Values estimated by a neural network for known or invented materials (not calculations)

We ran ML-r²SCAN+rVV10 with HSE06 band edges on tetragonal ZnGa₂S₄ (100) contacted by hexagonal ZrNi₃ (10-11) (remark: this method failed a lab check) and found that its Schottky barrier to the conduction band is 1.62 eV.
When tetragonal Ba₂ZnN₂ (110) contacted by face-centered cubic Ag (111), lattice match 4 is calculated with ML-r²SCAN+rVV10 with HSE06 band edges (remark: this method failed a lab check), the Schottky barrier to the conduction band is 0.18 eV.
When P-3m1 Ag2F(10-10) on Pm-3m ScF3(100) is calculated with ML-r²SCAN+rVV10 with HSE06 band edges (remark: this method failed a lab check), the Schottky barrier to the conduction band is 3.07 eV.
We ran ML-r²SCAN+rVV10 with HSE06 band edges on hexagonal BeO (10-10) contacted by hexagonal Re (10-10) (remark: this method failed a lab check) and found that its Schottky barrier to the conduction band is 5.03 eV.
When rhombohedral RbDyO₂ (0001) contacted by cubic BaNbO₃ (100) is calculated with ML-r²SCAN+rVV10 with HSE06 band edges (remark: this method failed a lab check; 4f levels left out), the Schottky barrier to the conduction band is 4.38 eV.
When cubic CoAl₂O₄ (110) contacted by cubic LaSn₃ (110) is calculated with ML-r²SCAN+rVV10 with HSE06 band edges (remark: this method failed a lab check), the Schottky barrier to the conduction band is 2.51 eV.
When Cmcm LaRh(010) on Fm-3m PbSe(111), fit 4 is calculated with ML-r²SCAN+rVV10 with HSE06 band edges (remark: this method failed a lab check), the Schottky barrier to the conduction band is -0.39 eV.
When rhombohedral YOF (0001) contacted by tetragonal Co₂B (101) is calculated with ML-r²SCAN+rVV10 with HSE06 band edges (remark: this method failed a lab check), the Schottky barrier to the conduction band is 2.83 eV.
We ran ML-r²SCAN+rVV10 with HSE06 band edges on ε-GaSe (0001) contacted by fluorite-type DyH₂ (111) (remark: this method failed a lab check; 4f levels left out) and found that its Schottky barrier to the conduction band is 0.29 eV.
When P-3m1 SiTe2(0001) on P63mc AlN(11-20) is calculated with ML-r²SCAN+rVV10 with HSE06 band edges (remark: this method failed a lab check), the Schottky barrier to the conduction band is 3.86 eV.
When cubic BaZrO₃ (100) contacted by cubic Laves phase YNi₂ (111) is calculated with ML-r²SCAN+rVV10 with HSE06 band edges (remark: this method failed a lab check), the Schottky barrier to the conduction band is 0.47 eV.
We ran ML-r²SCAN+rVV10 with HSE06 band edges on cubic GaN (100) contacted by rhombohedral PtTe (0001) (remark: this method failed a lab check) and found that its Schottky barrier to the conduction band is 0.75 eV.
When Im-3m Ta(110) on F-43m ZnSe(110) is calculated with ML-r²SCAN+rVV10 with HSE06 band edges (remark: this method failed a lab check), the Schottky barrier to the conduction band is 0.24 eV.
We ran ML-r²SCAN+rVV10 with HSE06 band edges on orthorhombic SrBi₂Ta₂O₉ (100) contacted by orthorhombic PdSi (101) (remark: this method failed a lab check) and found that its Schottky barrier to the conduction band is 0.71 eV.
We ran ML-r²SCAN+rVV10 with HSE06 band edges on orthorhombic GeS (100) contacted by tetragonal TiAl₃ (112) (remark: this method failed a lab check) and found that its Schottky barrier to the conduction band is 0.73 eV.
When Fm-3m ScS(100) on R-3m RbDyS2(11-20), fit 2 is calculated with ML-r²SCAN+rVV10 with HSE06 band edges (remark: this method failed a lab check; 4f levels left out), the Schottky barrier to the conduction band is 0.34 eV.
When orthorhombic SrBi₂Ta₂O₉ (100) contacted by B2 NdCd (100) is calculated with ML-r²SCAN+rVV10 with HSE06 band edges (remark: this method failed a lab check; 4f levels left out), the Schottky barrier to the conduction band is 0.61 eV.
When monoclinic B₄C (010) contacted by rhombohedral Ni₃Se₂ (10-11) is calculated with ML-r²SCAN+rVV10 with HSE06 band edges (remark: this method failed a lab check), the Schottky barrier to the conduction band is 2.38 eV.
When orthorhombic Sr₃GeO (010) contacted by orthorhombic ScGe₂ (010) is calculated with ML-r²SCAN+rVV10 with HSE06 band edges (remark: this method failed a lab check), the Schottky barrier to the conduction band is 0.91 eV.
When Pm-3m ZrRh3(100) on P-3m1 CaMg2Bi2(0001) is calculated with ML-r²SCAN+rVV10 with HSE06 band edges (remark: this method failed a lab check), the Schottky barrier to the conduction band is 0.42 eV.
We ran ML-r²SCAN+rVV10 with HSE06 band edges on cubic ZnTe (100) contacted by tetragonal Y₂BiO₂ (101) (remark: this method failed a lab check) and found that its Schottky barrier to the conduction band is 1.23 eV.
We ran ML-r²SCAN+rVV10 with HSE06 band edges on tetragonal CdAs₂ (110) contacted by hexagonal TaB₂ (10-11) (remark: this method failed a lab check) and found that its Schottky barrier to the conduction band is 0.18 eV.
We ran ML-r²SCAN+rVV10 with HSE06 band edges on I41/amd Mo2N(101) on I-42d CuGaSe2(103) (remark: this method failed a lab check) and found that its Schottky barrier to the conduction band is 0.67 eV.
We ran ML-r²SCAN+rVV10 with HSE06 band edges on layered LiNbO₂ (0001) contacted by orthorhombic Fe₃Al₂Si₄ (001) (remark: this method failed a lab check) and found that its Schottky barrier to the conduction band is 1.70 eV.
When Pm-3m LuPd(111) on P42/mnm RuIn3(100) is calculated with ML-r²SCAN+rVV10 with HSE06 band edges (remark: this method failed a lab check), the Schottky barrier to the conduction band is 0.31 eV.
When rhombohedral Sb₂Te₂Se (0001) contacted by orthorhombic Nb₃B₄ (001) is calculated with ML-r²SCAN+rVV10 with HSE06 band edges (remark: this method failed a lab check), the Schottky barrier to the conduction band is -0.24 eV.
When monoclinic As₂S₃ (010) contacted by cubic TiIr₃ (110) is calculated with ML-r²SCAN+rVV10 with HSE06 band edges (remark: this method failed a lab check), the Schottky barrier to the conduction band is 1.52 eV.
We ran ML-r²SCAN+rVV10 with HSE06 band edges on orthorhombic PbCl₂ (001) contacted by Fe2P-type Pd₂Si (10-10), lattice match 3 (remark: this method failed a lab check) and found that its Schottky barrier to the conduction band is 1.28 eV.
When columbite-type CaNb₂O₆ (110) contacted by hexagonal Ru (10-10) is calculated with ML-r²SCAN+rVV10 with HSE06 band edges (remark: this method failed a lab check), the Schottky barrier to the conduction band is 1.42 eV.
When cubic KNiF₃ (110) contacted by hexagonal TiB₂ (10-12) is calculated with ML-r²SCAN+rVV10 with HSE06 band edges (remark: this method failed a lab check), the Schottky barrier to the conduction band is 2.14 eV.
We ran ML-r²SCAN+rVV10 with HSE06 band edges on t-HfO₂ (001) contacted by hexagonal Mo₂GaC (0001) (remark: this method failed a lab check) and found that its Schottky barrier to the conduction band is 1.75 eV.
We ran ML-r²SCAN+rVV10 with HSE06 band edges on P63/mmc Re(10-11) on Ia-3 Sc2O3(110) (remark: this method failed a lab check) and found that its Schottky barrier to the conduction band is 1.73 eV.